Estimates for ideal, clean interfaces

P21/m In6S7(101) on R-3m MgAl2Se4(0001) was studied in ML-r²SCAN+rVV10, where its work per unit area to separate the interface into two free surfaces equals 0.22 J/m2.

Within ML-r²SCAN+rVV10, a film of SrPd2(111) on HfS2(0001) (remark: this method failed a lab check: work of separation) is found to have a work per unit area to separate the interface into two free surfaces of 1.31 J/m2.

P42/nmc ZrO2(001) on R-3m SrCeN2(10-14) was studied in ML-r²SCAN+rVV10, where its work per unit area to separate the interface into two free surfaces equals 1.55 J/m2.

F-43m BP(111)B on R-3 Y6WO12(11-20) was studied in ML-r²SCAN+rVV10, where its work per unit area to separate the interface into two free surfaces equals 1.39 J/m2.

Fm-3m CaO(100) on R-3m BaGeF6(11-20) was studied in ML-r²SCAN+rVV10, where its work per unit area to separate the interface into two free surfaces equals 0.51 J/m2.

a film of PbSe(110) on CaF2(110) was studied in ML-r²SCAN+rVV10, where its work per unit area to separate the interface into two free surfaces equals 0.4 J/m2.

RuAl(110) on YAlO3(001) (orthorhombic perovskite structure) was studied in ML-r²SCAN+rVV10 (remark: this method failed a lab check: a work of adhesion's change between two substrates), where its reversible work per unit area to separate the interface into two free surfaces equals 1.74 J/m2.

Within ML-r²SCAN+rVV10, Pm-3m CoAl(110) on P63/mmc SrAgP(10-10) (remark: this method failed a lab check: work of separation) is found to have a work per unit area to separate the interface into two free surfaces of 1.25 J/m2.

Within ML-r²SCAN+rVV10, a film of CaAg(001) on Ag(100) is found to have a work per unit area to separate the interface into two free surfaces of 1.95 J/m2.

a film of Cr2AlC(0001) on BaTiF6(10-10) was studied in ML-r²SCAN+rVV10 (remark: this method failed a lab check: work of separation), where its work per unit area to separate the interface into two free surfaces equals 0.82 J/m2.

Within ML-r²SCAN+rVV10, a film of Nb3Si2(100) on TiGe2(111) is found to have a work per unit area to separate the interface into two free surfaces of 3.3 J/m2.

Within ML-r²SCAN+rVV10, a film of MgB2(10-11) on NaScO2(0001) (remark: this method failed a lab check: work of separation) is found to have a work per unit area to separate the interface into two free surfaces of 0.45 J/m2.

Within ML-r²SCAN+rVV10, a film of Ti2Se(010) on TaP(101) is found to have a work per unit area to separate the interface into two free surfaces of 3.87 J/m2.

Within ML-r²SCAN+rVV10, a film of cubic C(111) on BAs(100) is found to have a work per unit area to separate the interface into two free surfaces of 4.02 J/m2.

Within ML-r²SCAN+rVV10, a film of SrAg5(0001) on SiO2(101) (I-42d) (remark: this method failed a lab check: work of separation) is found to have a work per unit area to separate the interface into two free surfaces of 2.16 J/m2.

Within ML-r²SCAN+rVV10, a film of PdGa(100) on PaAs2(001) is found to have a work per unit area to separate the interface into two free surfaces of 1.55 J/m2.